1. Rb4CdSb2 in R-3m: ML-r2SCAN predicted energy band gap 1.01 eV
2. monoclinic RaCeN2 in Cm, monoclinic: ML-r2SCANh predicted energy band gap 1.65 eV
3. La8ZrIn3Ga12Cu16 in P3m1: ML-r2SCAN predicted energy band gap 0.00 eV
4. orthorhombic BaHfAl2O11F2 in P222, orthorhombic: ML-r2SCAN predicted energy band gap 3.58 eV